ML estimates.

When DyFe2Al10 (space group #63) is calculated with ML-r2SCAN meta-GGA, the fraction of incident sunlight absorbed by an opaque specimen is 40.9 %.

We ran ML-r2SCAN meta-GGA on Ca4Cu3Ga (space group #6) and found that its fraction of incident sunlight absorbed by an opaque specimen is 32.6 %.

We ran ML-r2SCAN meta-GGA on Co2MnSn (space group Fm-3m) and found that its fraction of incident sunlight absorbed by an opaque specimen is 48.7 %.

We ran ML-r²SCAN+rVV10 on HfZrS (space group #156) and found that its fraction of incident sunlight absorbed by an opaque specimen is 47.9 %.

When MgZr4Cu (space group #123) is calculated with ML-r2SCAN meta-GGA, the fraction of incident sunlight absorbed by an opaque specimen is 38.7 %.

We ran ML-r2SCAN meta-GGA on Sr10Mg7Ag2Pd (space group P2/c) and found that its fraction of incident sunlight absorbed by an opaque specimen is 32.0 %.

When Np5Ir2Bi (space group I4/mcm) is calculated with ML-r2SCAN meta-GGA, the fraction of incident sunlight absorbed by an opaque specimen is 44.2 %.

When MgLaPt8B2 (space group #191) is calculated with ML-r2SCAN meta-GGA, the fraction of incident sunlight absorbed by an opaque specimen is 39.0 %.

We ran ML-r2SCAN meta-GGA on La2Ru12Ga7 (space group #147) and found that its fraction of incident sunlight absorbed by an opaque specimen is 36.9 %.

When Rh4Al13 (space group C2/m) is calculated with ML-r2SCAN meta-GGA, the fraction of incident sunlight absorbed by an opaque specimen is 45.1 %.

We ran ML-r2SCAN meta-GGA on CoMnTe2 (space group #15) and found that its fraction of incident sunlight absorbed by an opaque specimen is 55.4 %.

When Th3Ta3NiGe4 (space group #166) is calculated with ML-r2SCAN meta-GGA, the fraction of incident sunlight absorbed by an opaque specimen is 46.4 %.